Within ML-r2SCAN, the (111) surface of HgGe₂O₅ (C2/c) is found to have an E_surf of 0.80 J m⁻². Within ML-PBEsol, the (112) surface of Mn5Si3 (I4/mcm) is found to have an E_surf of 2.45 J m⁻². Within ML-r2SCAN+rVV10, the (010) surface of HfInTe (Cmcm) is found to have an E_surf of 0.30 J m⁻². The (100) surface of CsInO₂ (I4̄2d) was studied in ML-r2SCAN+rVV10, where its E_surf equals 0.97 J m⁻². The (130) surface of Ti3BO (Pmn21) was studied in ML-r2SCAN, where its E_surf equals 2.40 J m⁻². Within ML-r2SCAN+rVV10, the (010) surface of GdPaTe₄ (Imm2) is found to have an E_surf of 0.40 J m⁻². Within ML-r2SCAN, the (0001) surface of Au2ZnGa2 (P63/mmc) is found to have an E_surf of 0.85 J m⁻². Within ML-r2SCAN, the (116) surface of Sr₂La₂Ga (Immm) is found to have an E_surf of 0.58 J m⁻². The (010) surface of Tl₃ErSe₃ (P2₁/m) was studied in ML-r2SCAN+D4, where its E_surf equals 0.24 J m⁻². Within ML-r2SCAN, the (001) surface of Mg₂NbN₃ (Amm2) is found to have an E_surf of 1.21 J m⁻². Within ML-r2SCAN, the (100) surface of NbO(AsO₄) (P4₁2₁2) is found to have an E_surf of 0.90 J m⁻². Within ML-r2SCAN+rVV10, the (121̄) surface of NaAl₂SiAs (P2₁/c) is found to have an E_surf of 0.70 J m⁻². Within ML-r2SCAN, the (001) surface of Y₂Pt₂Al₃ (P4̄m2) is found to have an E_surf of 1.40 J m⁻². Within ML-r2SCAN+rVV10, the (111) surface of Cs₇KCd₈Br₂₄ (F4̄3m) is found to have an E_surf of 0.28 J m⁻². Within ML-r2SCAN, the (001) surface of CaAlO₃ (Pnma) is found to have an E_surf of 1.11 J m⁻². Within ML-r2SCAN+rVV10, the (001) surface of Ti₅ZrAl₄ (P2/m) is found to have an E_surf of 2.01 J m⁻².